Source of all values: a machine-learned model estimating the named method's output, not calculations or measurements. Some random noise has been added.

The neutral binding energy (referenced to the two isolated neutral defects, positive if pairing is favoured) that ML-predicted HSE06 assigns to Br on the S sublattice and one Hf atom in an interstitial position side by side in zinc-blende ZnS is 0.26 eV.
At the ML-predicted r2SCAN level, the minimum segregation energy (interface minus semiconductor interior, at the most favourable site) for substitutional Sb at the Si(001) face beneath a layer of amorphous Si0.9Ge0.1O2 (remark: an idealized interface; a learned potential made the glass) is about -0.35 eV.
Density functional theory with ML-predicted HSE06 puts the defect binding energy (pair and separate parts all uncharged, positive means bound) for F occupying one O site directly beside the Ag_i defect in MgO (Fm-3m) at about 1.0 eV.
ML-predicted r2SCAN puts the solute segregation energy (energy with the dopant at its preferred interface site less that with it in the semiconductor) for a single S atom replacing Si sitting between the amorphous Y0.8Sr0.2O1.4 film and the Si(001) surface (remark: an idealized interface; a learned potential made the glass) at -0.6 eV.
If you need the relaxed adhesion energy (work per area to split the interface, minimized over which surface keeps the impurity) for an interface holding C at an areal density of 6.7 nm^-2 between Pb(111) and MgO(110) (rock salt structure) (remark: not checked against measurements), ML-predicted r2SCAN gives 0.0 J/m².
As for a film of Ru(0001) on SnO2(110) (rutile structure) with H at a coverage of 0.80 ML at the interface (remark: this method failed a lab check: a work of adhesion's change between two substrates), the relaxed adhesion energy (work per area to split the interface, minimized over which surface keeps the impurity) with ML-predicted r2SCAN+rVV10 comes out at 1.3 J/m².
The neutral-pair binding energy (positive when the pair is more stable than its separate neutral parts) that ML-predicted HSE06 assigns to the first-neighbour pair formed by the S interstitial and a single O interstitial in C (Fd-3m) is 3.03 eV.
At the ML-predicted HSE06 level, the defect-pair binding energy for a single Zr atom replacing Si next to Zn substituting for Ge in SiGe (remark: all defects neutral) is 1.1 eV.
The short answer is that the ML-predicted HSE06 binding energy (cost of moving the two defects far apart, all species neutral) for the Bi-on-Zr substitution and the Si_O substitutional defect in adjacent positions in the ZrO2 (P21/c) lattice is about 4.4 eV.
The table lists the ML-predicted r2SCAN interfacial work of separation for In(101) on MoSi-ended A15-type Mo3Si(001) with Cl at a dose of 5.9e14 cm^-2 where the two meet (remark: not checked against measurements) as about 0.28 J/m2.
The ML-predicted r2SCAN result for the work of separation of V(110) in contact with LaInO3(100) (orthorhombic perovskite structure) across an interface containing Cl at a dose of 9.6e14 cm^-2 (remark: not checked against measurements) is 0.4 J/m².
This section concerns an extra Nb atom between lattice sites at the interface of SiGe3(001) with an overlayer of amorphous Hf0.7Ga0.3O1.85 (remark: an idealized interface; a learned potential made the glass), whose best-site segregation energy (interface minus semiconductor interior) in ML-predicted r2SCAN is about -0.9 eV.
The ML-predicted r2SCAN value of the work of separation (relaxed separated slabs minus the joined interface, per unit area, with the impurity on its preferred side) for the Ca(111)/Ti-ended Ti2AlC(0001) (211 MAX structure) stack with a sheet density of 4.1e14 S atoms per cm² between the layers (remark: not checked against measurements) is about 1.99 J/m².
We consider the interface between Pt3Sn(111) and thortveitite-type Y2Si2O7(110) containing 5.0 atoms of S per square nanometre (remark: not checked against measurements), for which the ML-predicted r2SCAN relaxed work of separation (cost per unit area of detaching the film, with the impurity on the more favourable face) is about 0.1 J/m².
For reference, the ML-predicted HSE06 binding energy for one Ru atom in an interstitial position next to substitutional B on the Ga site in GaP (F-43m) (remark: all defects neutral) is 1.26 eV.
